Approximate values: calculated results with some random noise added.

Method: approximate r2SCAN meta-GGA; property: segregation energy relative to bulk silicon; structure: Ge on (001) Si with C substitution for either Ge or Si at the interface (1.69×10¹⁴ cm⁻²); value: about 0.04 eV.
For reference, the approximate r2SCAN meta-GGA segregation energy relative to bulk germanium for Si0.5Ge0.5 on Ge(001) with a substitutional Sn impurity (Ge or Si site) at the interface (0.78×10¹⁴ cm⁻²) (remark: the alloy is an ordered stand-in) is about 0.0 eV.
The short answer is that the approximate HSE06 hybrid DFT impurity segregation energy (interface minus bulk Si0.5Ge0.5) for C in place of Ge or Si at the interface of Si0.5Ge0.5 on Si(110) (1.19×10¹⁴ per cm²) (remark: the alloy is an ordered stand-in) is about -0.13 eV.
Based on approximate r2SCAN meta-GGA, the impurity segregation energy (interface minus bulk In0.5Ga0.5P) for Mn substituting for Al, Ga or In at the In0.5Al0.5P/In0.5Ga0.5P(001) interface (1.55×10¹⁴ cm⁻²) is estimated at about 0.04 eV.
At the approximate r2SCAN meta-GGA level, the impurity segregation energy (interface minus bulk AlN) for Si in place of Al or Ga at the interface of AlN on GaN(0001) (2.85×10¹⁴ per cm²) is about -0.54 eV.
